Estimates for ideal, clean interfaces

At the estimated r²SCAN+rVV10 level, F-43m CuCl(110) on F-43m GaP(110) shows a work of separation of 1.16 J/m².

At the estimated r²SCAN+rVV10 level, rhombohedral SbI3(10-11) with a β-W(100) overlayer (remark: this method failed a lab check: work of separation) shows a work of separation of 2.32 J/m².

At the estimated r²SCAN+rVV10 level, rock-salt KH(100) with a cubic MgSe2(100) overlayer shows a work of separation of 0.35 J/m².

According to estimated r²SCAN+rVV10, hexagonal MoSe2(0001) with a tetragonal PbClF(001) overlayer has a work of separation of 0.25 J/m².

At the estimated r²SCAN+rVV10 level, monoclinic GeS2(001) with a cubic CaO(100) overlayer shows a work of separation of 0.43 J/m².

At the estimated r²SCAN+rVV10 level, cubic SiC2N4(110) with a hexagonal LiO(11-20) overlayer shows a work of separation of 0.65 J/m².

At the estimated r²SCAN+rVV10 level, Pm-3m TlCl(110) on Fm-3m Ar(100) shows a work of separation of 0.11 J/m².

At the estimated r²SCAN+rVV10 level, orthorhombic ZrGe2(010) with a cubic ZrB12(100) overlayer shows a work of separation of 3.17 J/m².

According to estimated r²SCAN+rVV10, tetragonal Fe2B(101) with a tetragonal MnPd(001) overlayer has a work of separation of 3.77 J/m².

At the estimated r²SCAN+rVV10 level, the Ru(0001)/KBr(110) interface (remark: this method failed a lab check: a work of adhesion's change between two substrates) shows a work of separation of 0.69 J/m².

At the estimated r²SCAN+rVV10 level, the In(101)/B-terminated YB2(0001) interface (remark: this method has passed no lab check, and failed one on pairs that react) shows a work of separation of 2.43 J/m².

At the estimated r²SCAN+rVV10 level, monoclinic MoO2(10-1) with an orthorhombic Ir3Si4(100) overlayer shows a work of separation of 2.31 J/m².

At the estimated r²SCAN+rVV10 level, F-43m ZnSe(111)A on R-3m KTbS2(0001) shows a work of separation of 0.33 J/m².

According to estimated r²SCAN+rVV10, Fd-3m ZrW2(111) on R-3m PdCoO2(01-12) has a work of separation of 3.97 J/m².

At the estimated r²SCAN+rVV10 level, tetragonal NbAs(001) with a bcc W(100) overlayer shows a work of separation of 5 J/m².

According to estimated r²SCAN+rVV10, orthorhombic SrGa2Te4(010) with a tetragonal WSi2(001) overlayer (remark: this method failed a lab check: work of separation) has a work of separation of 0.67 J/m².

According to estimated r²SCAN+rVV10, cubic AlAs(110) with a B2 VTc(110) overlayer (remark: this method failed a lab check: work of separation) has a work of separation of 2.59 J/m².

At the estimated r²SCAN+rVV10 level, bcc Na(111) with a trigonal Ni2In3(10-10) overlayer shows a work of separation of 1.4 J/m².

According to estimated r²SCAN+rVV10, B2 TiRe(100) with a hexagonal Ti(10-11) overlayer has a work of separation of 6.48 J/m².

At the estimated r²SCAN+rVV10 level, tetragonal Nb5Si3(100) with a tetragonal HfH2(112) overlayer shows a work of separation of 3.06 J/m².

According to estimated r²SCAN+rVV10, trigonal CaMg2N2(0001) with an orthorhombic GeS(100) overlayer has a work of separation of 0.62 J/m².

At the estimated r²SCAN+rVV10 level, cubic Ir3Ge7(110) with a rock-salt NdTe(100) overlayer shows a work of separation of 1.63 J/m².

At the estimated r²SCAN+rVV10 level, orthorhombic P(010) with a monoclinic Nb2Se(100) overlayer (remark: this method failed a lab check: work of separation) shows a work of separation of 1.26 J/m².

At the estimated r²SCAN+rVV10 level, P42/nmc Nb4O5(100) on Pm-3m ThTe(110) shows a work of separation of 2.71 J/m².

At the estimated r²SCAN+rVV10 level, cubic MgAu(100) with an orthorhombic Co2Si(100) overlayer shows a work of separation of 3.31 J/m².

At the estimated r²SCAN+rVV10 level, hexagonal Re(0001) with an AuCu3-type TmIn3(110) overlayer shows a work of separation of 2.94 J/m².

At the estimated r²SCAN+rVV10 level, Sc(0001) on Na2O(110) (antifluorite structure) (remark: this method failed a lab check: a work of adhesion's change between two substrates) shows a work of separation of 2.11 J/m².

According to estimated r²SCAN+rVV10, L12 ScRh3(111) with a hexagonal Ta3AlC2(0001) overlayer has a work of separation of 5.22 J/m².

According to estimated r²SCAN+rVV10, tetragonal FeNi(001) with an α-V2C(110) overlayer has a work of separation of 4.44 J/m².

According to estimated r²SCAN+rVV10, hexagonal NiSb(10-10) with a fcc Ag(100) overlayer has a work of separation of 1.4 J/m².

At the estimated r²SCAN+rVV10 level, Im-3m Li(110) on Cmcm ZrSi2(021) shows a work of separation of 1.98 J/m².

At the estimated r²SCAN+rVV10 level, cubic OsSi(110) with an orthorhombic PtGe(001) overlayer (remark: this method failed a lab check: work of separation) shows a work of separation of 2.91 J/m².